Estimates for ideal, clean interfaces

When the rocksaline MgMoN2 (0001)/cubic K2SiF6 (111) interface is calculated with ML-predicted r2SCAN+rVV10, the work of separation is 0.84 J m⁻².
We ran ML-predicted r2SCAN+rVV10 on Ba (110) on a C (111) (diamond structure) substrate (remark: this method failed its lab check) and found that its work of separation is 1.22 J m⁻².
We ran ML-predicted r2SCAN+rVV10 on the α2-Ti3Al (0001)/hexagonal NbN (10-10) interface and found that its work of separation is 4.06 J m⁻².
We ran ML-predicted r2SCAN+rVV10 on the wurtzite-derived Mg2PN3 (100)/orthorhombic BeSiN2 (100) interface and found that its work of separation is 2.27 J m⁻².
We ran ML-predicted r2SCAN+rVV10 on Pm-3m LuPd(110) on I-42d CuAlSe2(110) (remark: this method failed a lab check: work of separation) and found that its work of separation is 1.59 J m⁻².
We ran ML-predicted r2SCAN+rVV10 on the cubic Pd3Sn (111)/orthorhombic Pd2B (101) interface and found that its work of separation is 3.1 J m⁻².
We ran ML-predicted r2SCAN+rVV10 on the orthorhombic Cu3Sn (100)/hexagonal NbB2 (0001) interface and found that its work of separation is 3.73 J m⁻².
We ran ML-predicted r2SCAN+rVV10 on the CaCu5-type YCo5 (0001)/cubic HfO2 (111) interface (remark: this method failed a lab check: work of separation) and found that its work of separation is 1.4 J m⁻².
We ran ML-predicted r2SCAN+rVV10 on Pd(111) on SnO2(101) (rutile structure) (remark: this method failed a lab check: a work of adhesion's change between two substrates) and found that its work of separation is 1.75 J m⁻².
We ran ML-predicted r2SCAN+rVV10 on the cubic PbS (110)/tetragonal AlGaAs2 (100) [zincblende (110)] interface and found that its work of separation is 1.16 J m⁻².
When the cubic TaN (100)/orthorhombic CaAg (111) interface is calculated with ML-predicted r2SCAN+rVV10, the work of separation is 1.58 J m⁻².
When La (001) on a LiF (110) (rock salt structure) substrate is calculated with ML-predicted r2SCAN+rVV10 (remark: this method failed a lab check: a work of adhesion's change between two substrates), the work of separation is 0.62 J m⁻².
When the hexagonal BN (0001)/cubic Mg2Ge (111) interface is calculated with ML-predicted r2SCAN+rVV10, the work of separation is 0.35 J m⁻².
When the cubic CoAl (110)/antifluorite K2Te (111) interface is calculated with ML-predicted r2SCAN+rVV10 (remark: this method failed a lab check: work of separation), the work of separation is 0.35 J m⁻².
We ran ML-predicted r2SCAN+rVV10 on I4/mcm W2B(001) on P63/mmc TlInS2(10-12) (remark: this method failed a lab check: work of separation) and found that its work of separation is 2.68 J m⁻².
When the fcc Cu (111)/hexagonal Nb2AlC (0001) interface is calculated with ML-predicted r2SCAN+rVV10, the work of separation is 4.34 J m⁻².